Surrogate-model predictions

crystal, functional, remark, work of separation (WoS) [J m⁻²]
cubic ZnS (100) with a BaO2 (001) overlayer, ML-r2SCAN+rVV10, -, 0.71
Li2Se (111) with a WC (10-11) overlayer, ML-r2SCAN+rVV10, this method failed a lab check: work of separation, 1.34
CaF2 (111) with a HfH2 (112) overlayer, ML-r2SCAN+rVV10, this method failed a lab check: work of separation, 1.1
BaSi2O5 (100) with a MgPd (110) overlayer, ML-r2SCAN+rVV10, this method failed a lab check: work of separation, 0.72
ferroelectric orthorhombic HfO2 (110) with an InTaO4 (110) overlayer, ML-r2SCAN+rVV10, -, 3.5
Cu2SiS3 (010) with a rhombohedral LaAlO3 (10-14) overlayer, ML-r2SCAN+rVV10, -, 1.31
Pm-3m NdCd(100) on I4/mmm TiAl3(001), ML-r2SCAN+rVV10, -, 3.1
tetragonal BaTiO3 (100) with a LaPt2 (111) overlayer, ML-r2SCAN+rVV10, this method failed a lab check: work of separation, 2.68
Ba2PdF6 (100) with an YGe3 (010) overlayer, ML-r2SCAN+rVV10, this method failed a lab check: work of separation, 2.51
CaHBr (001) with an AlInP2 (100) [zincblende (110)] overlayer, ML-r2SCAN+rVV10, -, 0.25
P63/mmc PtSn(10-11) on Fm-3m Co2MnGe(111), ML-r2SCAN+rVV10, -, 3.47
LuNbO4 (010) with a Mo5Si3 (110) overlayer, ML-r2SCAN+rVV10, this method failed a lab check: work of separation, 1.26
SrRuO3 (010) with a TmAu (100) overlayer, ML-r2SCAN+rVV10, -, 4.88
TiSb2 (112) with a LuPd (110) overlayer, ML-r2SCAN+rVV10, -, 2.16
Gd3BiO3 (100) with a Rh2P (100) overlayer, ML-r2SCAN+rVV10, this method failed a lab check: work of separation, 2.9
TaO2 (101) with an Ag3Sn (021) overlayer, ML-r2SCAN+rVV10, -, 1.54
TlI (001) with a RbSmO2 (0001) overlayer, ML-r2SCAN+rVV10, -, 0.25
Ti3AlC2 (0001) with a Hf2Si (101) overlayer, ML-r2SCAN+rVV10, -, 3.73
XeF3 (10-1) with a MoGe2 (100) overlayer, ML-r2SCAN+rVV10, this method failed a lab check: work of separation, 2.69
Pm-3m MgAu(110) on P-62m Pd2Si(10-10), ML-r2SCAN+rVV10, -, 2.42
TiAl3 (001) with a ZrB12 (111) overlayer, ML-r2SCAN+rVV10, -, 5.31
UO2F2 (0001) with a RbYS2 (0001) overlayer, ML-r2SCAN+rVV10, -, 0.42
ferroelectric orthorhombic HfO2 (210) with a HgIn (01-12) overlayer, ML-r2SCAN+rVV10, this method failed a lab check: work of separation, 0.93
P-6m2 NbN(10-11) on I4/mmm Ba2ZrO4(001), ML-r2SCAN+rVV10, this method failed a lab check: work of separation, 1.1